Estimated by a model fitted to DFT

Within ML-HSE06 hybrid DFT, Cd on In's site next to interstitial H in bixbyite In2O3 (Ia-3) is found to have a binding energy (positive if they attract) (Cd_In(0) + H_i(+1) → Cd_In–H_i(+1)) of 0.39 eV.

Within ML-predicted HSE06 hybrid DFT, a Ti atom occupying a Hf lattice site next to the Cr interstitial (Ti_Hf–Cr_i) in monoclinic hafnia is found to have a binding energy (positive if they attract) (Ti_Hf(0) + Cr_i(+4) → Ti_Hf–Cr_i(+4)) of 0.64 eV.

Li on Ga's site next to Mo on Ga's site in beta-Ga2O3 (C2/m) was studied in ML-predicted HSE06 hybrid DFT, where its binding energy (positive if they attract) (between neutral defects) equals 4.15 eV.

A C atom occupying a Si lattice site next to the Li interstitial (C_Si–Li_i) in low quartz (silica) was studied in ML-HSE06 hybrid DFT, where its binding energy (positive if they attract) (Fermi level at the valence band's top) equals -0.51 eV.

Interstitial Fe (Fe_i) diffusion in rhombohedral yttrium oxyfluoride (q=0) was studied in estimated HSE06 hybrid DFT, where its migration barrier equals 1.22 eV.

Within ML-HSE06 hybrid DFT, a Re atom occupying a Zr lattice site next to a Ta atom occupying a Hf lattice site (Re_Zr–Ta_Hf) in HfZrO4 (HZO) (Pc) (long-range-ordered alloy) is found to have a binding energy (positive if they attract) (Re_Zr(+3) + Ta_Hf(+1) → Re_Zr–Ta_Hf(+4)) of -0.14 eV.

Within surrogate HSE06 hybrid DFT, a Fe atom occupying an Al lattice site next to a Li atom occupying an Al lattice site (Fe_Al–Li_Al) in corundum (aluminum oxide) is found to have a binding energy (positive if they attract) (Fe_Al(+1) + Li_Al(+1) → Fe_Al–Li_Al(+2)) of 0.37 eV.

Mn migration by the interstitial mechanism in SiC (P63mc) (4H, charge +1) was studied in ML-estimated r2SCAN meta-GGA, where its migration barrier equals 3.25 eV.

Within surrogate HSE06 hybrid DFT, the Na interstitial next to the Na interstitial (Na_i–Na_i) in diamond cubic silicon (Fd-3m) (remark: shallow levels aren't counted) is found to have a transition level above valence band (+2/0) of 0.98 eV.

Within ML-predicted HSE06 hybrid DFT, a Cd atom occupying a Sn lattice site next to a Mo atom occupying a Sn lattice site (Cd_Sn–Mo_Sn) in rutile tin dioxide (remark: shallow levels aren't counted) is found to have a transition level above valence band (+2/+1) of 0.03 eV.

Within ML-r2SCAN meta-GGA, interstitial N (N_i) diffusion in cuprite copper(I) oxide (q=-1) is found to have a migration barrier of 1.02 eV.

Within ML-estimated HSE06 hybrid DFT, vacancy-assisted diffusion of substitutional Zr on C sites in diamond-cubic carbon (q=+1) is found to have a migration barrier of 7.91 eV.